Surrogate-model predictions

ML-HSE06 run on monoclinic HfO2, complex of one Ti atom in place of a host Hf atom and As occupying one Hf site at nearest-neighbour separation finished: binding energy of the -1 complex = 0.2 eV
ML-estimated HSE06 run on α-quartz SiO2 (space group P3221), complex of Be at a site normally held by Si and As occupying one Si site at nearest-neighbour separation finished: fixed-charge binding energy (q = +1) = 0.58 eV
ML-predicted HSE06 run on 4H-SiC (space group P63mc), nearest-neighbour configuration of one Sn atom in place of a host Si atom and a single B atom replacing C finished: binding energy (positive if they attract) (B_C(0) + Sn_Si(0) → B_C–Sn_Si(0)) = 0.44 eV
ML-predicted HSE06 run on α-Al2O3, Mg on Al's site next to interstitial Li finished: binding energy (positive if they attract) (Mg_Al(+1) + Li_i(+1) → Mg_Al–Li_i(+2)) = 0.02 eV